Machine-learning estimates, not calculations

We ran estimated r²SCAN+rVV10 on BaAg2(011) [Imma]/AgAlTe2(110) [I-42d] (remark: this method failed a lab check: work of separation) and found that its work of separation is 0.9 J/m².
We ran estimated r²SCAN+rVV10 on K(110) on orthorhombic perovskite-structured LaGaO3(010) (remark: this method failed a lab check: a work of adhesion's change between two substrates) and found that its work of separation is 1.69 J/m².
When P63/mmc Tm(10-11) on P-3m1 Hf2N2S(0001) is calculated with estimated r²SCAN+rVV10 (remark: this method failed a lab check: work of separation), the work of separation is 3.1 J/m².
We ran estimated r²SCAN+rVV10 on ZrC(100) [Fm-3m]/LaVO4(010) [P21/c] (remark: this method failed a lab check: work of separation) and found that its work of separation is 1.3 J/m².
When Pt2Si(112) [I4/mmm]/MnS(100) [Fm-3m] is calculated with estimated r²SCAN+rVV10 (remark: this method failed a lab check: work of separation), the work of separation is 1.18 J/m².
When SrS(100) [Fm-3m]/KPrO2(10-14) [R-3m] is calculated with estimated r²SCAN+rVV10, the work of separation is 0.38 J/m².
We ran estimated r²SCAN+rVV10 on Pm-3m YbIn(111) on Fd-3m YRh2(111) and found that its work of separation is 3.1 J/m².
When Rh(111) on BeO(11−20) (wurtzite structure) is calculated with estimated r²SCAN+rVV10 (remark: this method failed a lab check: a work of adhesion's change between two substrates), the work of separation is 1.05 J/m².
We ran estimated r²SCAN+rVV10 on P-43m Cu3VS4(110) on F-43m BeSe(110) and found that its work of separation is 0.84 J/m².
We ran estimated r²SCAN+rVV10 on BaAg2(011) [Imma]/TiB(001) [Pnma] and found that its work of separation is 2 J/m².
When Ti8Se3(001) [C2/m]/HfRu(110) [Pm-3m] is calculated with estimated r²SCAN+rVV10, the work of separation is 3.28 J/m².
We ran estimated r²SCAN+rVV10 on Co(111) [Fm-3m]/Ti3Al(0001) [P63/mmc] and found that its work of separation is 4.79 J/m².
When P6/mmm FeSn(0001) on C2/m TaSb2(001) is calculated with estimated r²SCAN+rVV10, the work of separation is 3.17 J/m².
When Mg(0001) [P63/mmc]/ZrO2(101) [P42/nmc] is calculated with estimated r²SCAN+rVV10 (remark: this method failed a lab check: work of separation), the work of separation is 0.85 J/m².
We ran estimated r²SCAN+rVV10 on Fe3Al(100) [Fm-3m]/TbMg(100) [Pm-3m] and found that its work of separation is 3.07 J/m².
We ran estimated r²SCAN+rVV10 on PtIn2(111) [Fm-3m]/IrO2(101) [P42/mnm] and found that its work of separation is 1.61 J/m².
When LaNi2(100) [Fd-3m]/HfO2(10-1) [P21/c] is calculated with estimated r²SCAN+rVV10 (remark: this method failed a lab check: work of separation), the work of separation is 1.86 J/m².
When Rb2SnCl6(111) [Fm-3m]/Rb2PbCl6(111) [Fm-3m] is calculated with estimated r²SCAN+rVV10, the work of separation is 0.31 J/m².
When Pt3Ge(112) [I4/mcm]/NiS(02-21) [R3m] is calculated with estimated r²SCAN+rVV10, the work of separation is 2 J/m².
We ran estimated r²SCAN+rVV10 on LaRh(010) [Cmcm]/Fe(110) [Im-3m] and found that its work of separation is 2.39 J/m².
When Ti5Si4(100) [P41212]/BaH2(001) [Pnma] is calculated with estimated r²SCAN+rVV10 (remark: this method failed a lab check: work of separation), the work of separation is 1.37 J/m².
We ran estimated r²SCAN+rVV10 on K(110) on thortveitite-structured Y2Si2O7(110) (remark: this method failed a lab check: a work of adhesion's change between two substrates) and found that its work of separation is 0.53 J/m².
When Ca(110) [Fm-3m]/VIr3(110) [Pm-3m] is calculated with estimated r²SCAN+rVV10, the work of separation is 3.58 J/m².
We ran estimated r²SCAN+rVV10 on P63/mmc Zr3Al3C5(0001) on P63mc MoN(11-20) and found that its work of separation is 3.41 J/m².
We ran estimated r²SCAN+rVV10 on C2/m As2Te3(001) on Immm Sr2PdO3(001) and found that its work of separation is 0.41 J/m².
When Ni2Ge(101) [Pnma]/ZrMo2O8(001) [C2/c] is calculated with estimated r²SCAN+rVV10 (remark: this method failed a lab check: work of separation), the work of separation is 0.73 J/m².
When Pt(100) [Fm-3m]/Ta4N5(001) [I4/m] is calculated with estimated r²SCAN+rVV10, the work of separation is 3.45 J/m².
When MnPd(110) [P4/mmm]/ZrTe2(0001) [P-3m1] is calculated with estimated r²SCAN+rVV10, the work of separation is 1.14 J/m².
When CuSe2(101) [Pnnm]/BP(100) [F-43m] is calculated with estimated r²SCAN+rVV10 (remark: this method failed a lab check: work of separation), the work of separation is 2.65 J/m².
We ran estimated r²SCAN+rVV10 on HfTe3(001) [P21/m]/Co2AlSi2(01-11) [P-3m1] and found that its work of separation is 0.95 J/m².
We ran estimated r²SCAN+rVV10 on Ag(001) on orthorhombic perovskite-structured CaZrO3(001) (remark: this method failed a lab check: a work of adhesion's change between two substrates) and found that its work of separation is 0.78 J/m².
When Cu3Al(021) [Pmmn]/YbSi2(11-20) [P6/mmm] is calculated with estimated r²SCAN+rVV10, the work of separation is 2 J/m².